Task: estimate the ML-HSE result for the (10-10) surface of Li2GeMo3O8 (P63mc) (from the bulk band edges).
Answer: ionization energy 5.2 eV

Task: estimate the ML-r²SCAN+rVV10 result for Sc6H8FeN4O3 (P-1, #2).
Answer: hole mass 9 m_e

Q: What does ML-r²SCAN with HSE06 band edges give for a F substitutional on O in LaYO2(O2) (Cm, #8) (remark: further charges may be stable)?
A: The transition level above valence band (+1/0) is 1.7 eV.

Q: What does an ML model of the study of a defect (r²SCAN, against HSE06's band edges) give for an Ar interstitial defect in bismutocolumbite (bismuth niobate) (remark: further charges may be stable)?
A: The defect's formation energy in mid-gap, under the growth that favours it is 4.0 eV.

Q: What does ML-r²SCAN give for TiV2O7 (Pa-3, #205)?
A: The electronic permittivity is 4.8.

Q: What does ML-r²SCAN give for La3Ga4Fe3Sn2 (P-1, #2)?
A: The phonon-limited resistivity at 300 K is 145 μΩ cm.

Task: estimate the ML-r²SCAN+rVV10 with HSE06 band edges result for a Eu substitutional on Ba in Ba2MgAs2 (Cmc2_1, #36) (growth conditions giving the lowest defect formation energy) (remark: further charges may be stable).
Answer: formation energy with Fermi level in mid gap 0.3 eV

Q: What does ML-r²SCAN give for the (210) surface of Hf3TaO (Pm-3m)?
A: The work function is 3.6 eV.

Q: What does an ML model of the study of adsorption in HSE06+D4 (starting from r²SCAN's structures) give for the (20-1) facet of N3Te4 (C2/m, #12)?
A: The adsorption energy of H by HSE06+D4 is 0.1 eV.

Q: What does ML-r²SCAN give for crystalline NbTaN2 on amorphous HfSiO4 (remark: a learned potential made the glass; this method failed a lab check)?
A: The effective work function is 4.9 eV.

Task: estimate the ML-r²SCAN+rVV10 result for a neutral Te vacancy in Mg2NiTe2RuSe (P213) (Te-rich).
Answer: formation energy 3.5 eV

Q: What does ML-r²SCAN with HSE06 band edges give for Pd on Ag's site in Ag2MgSiSeS3 (Cm) (in the growth that favours it most) (remark: further charges may be stable)?
A: The formation energy with Fermi level in mid gap is 1.2 eV.

Q: What does an ML model of a dielectric-dependent hybrid + spin-orbit coupling give for the interface of SrSnO3 with BaTixGe1−xO3 (x = 0.25) (substrate: SrHfO3(001)) (remark: this method failed a lab check)?
A: The electron barrier from the first layer into the second is -0.6 eV.

Task: estimate the ML-r²SCAN result for As and Zn on each other's sites in SrZn2As2 (Pnma) (charge: 0).
Answer: energy to exchange two nearby atoms 3.1 eV

Q: What does ML-HSE06 + spin-orbit coupling give for the interface of In0.5Ga0.5As0.5Sb0.5 with Al0.5625Ga0.4375As0.4375Sb0.5625 (substrate: In0.25Ga0.75As(001)) (remark: this method failed a lab check)?
A: The hole barrier from the first layer into the second is 0.3 eV.

Q: What does ML-HSE06 + spin-orbit coupling give for the interface of AlxGa1−xAs (x = 0.125) with InxAl1−xP (x = 0.875) (substrate: GaP(001)) (remark: this method failed a lab check)?
A: The hole barrier from the first layer into the second is 0.4 eV.